AlBi2Se2Br4 [P-1] was studied in ML-r²SCAN+SOC, where its spin splitting of the valence band equals 0.00 meV.